Properties predicted by machine learning:

Q: What does ML-r²SCAN give for CaNbRh2 in I4/mmm?
A: The mean sound speed is 2.8 km/s.

Q: What does ML-r²SCAN give for Ca3RhSi3 in C2/m?
A: The mean sound speed is 4.0 km/s.